Surrogate-model predictions

LaAlO3, Sn interstitial with charge 0, rhombohedral by ML-estimated r2SCAN => activation energy for migration 1.05 eV
Si2N2O, Mg interstitial carrying total charge 0, orthorhombic by surrogate r2SCAN => migration barrier 0.85 eV
MgO in Fm-3m, P_O–V_O complex [+1], rock-salt by ML-predicted r2SCAN => migration barrier 3.04 eV
zinc-blende CdTe, diffusing Ti interstitials, q = 0 by estimated HSE06 => rate-limiting migration barrier 0.91 eV
La2O3 in P-3m1, Lu on the La site paired with a La vacancy, q = -3, hexagonal by ML-HSE06 => hopping barrier for long-range diffusion 1.84 eV
Al2O3 in R-3c, mobile interstitial Ru in charge state 0, corundum by ML-estimated HSE06 => hopping barrier for long-range diffusion 2.27 eV
YOF in R-3m, mobile interstitial Se in charge state +2, rhombohedral by ML-r2SCAN => migration barrier 1.43 eV
rock-salt TiC, Y_Ti-V_Ti pair by estimated r2SCAN => hopping barrier for long-range diffusion 5.01 eV
zinc-blende ZnSe, vacancy-assisted S on Se sites (with V_Se) with charge 0 by ML-estimated r2SCAN => kinetic barrier to long-range diffusion 2.25 eV
β-Si3N4, mobile interstitial Sb with charge +3 by surrogate r2SCAN => migration energy 0.35 eV
In2O3, Mo substituting In and migrating via a In vacancy in charge state -3, bixbyite by estimated HSE06 => rate-limiting migration barrier 2.8 eV
Sc2O3, interstitial F atom in charge state +1, bixbyite by surrogate r2SCAN => diffusion barrier 2.22 eV
ZrO2 in P42/nmc, Ti_i with charge +2, tetragonal by ML-estimated HSE06 => rate-limiting migration barrier 2.12 eV
HfO2 in Pca21, nitrogen migration by the interstitial mechanism, polar orthorhombic, charge +1 by ML-HSE06 => diffusion barrier 1.46 eV
hafnon, HfSiO4, O-site Se with an adjacent O vacancy with charge +2 by ML-HSE06 => migration barrier 3.13 eV
SnO, interstitial Cr atoms with charge +3, tetragonal by estimated r2SCAN => hopping barrier for long-range diffusion 1.01 eV